Surrogate-model predictions

Task: estimate the ML-predicted r²SCAN+rVV10 result for a film of Os(0001) on andalusite-type Al2SiO5(101) (remark: this method failed a lab check: a work of adhesion's change between two substrates).
Answer: work of separation 1.05 J m⁻²

Q: What does ML-predicted r²SCAN+rVV10 give for fluorite-type HgF2(110) with an α-Pt2Si(112) overlayer (remark: this method failed a lab check: work of separation)?
A: The work of separation is 2.25 J m⁻².

Task: estimate the ML-predicted r²SCAN+rVV10 result for I4/mmm Ca4Bi2O(001) on I4/mmm Cs2HgO2(001).
Answer: work of separation 0.23 J m⁻²

Task: estimate the ML-predicted r²SCAN+rVV10 result for cubic MgS(100) with a rock-salt NaH(100) overlayer.
Answer: work of separation 0.35 J m⁻²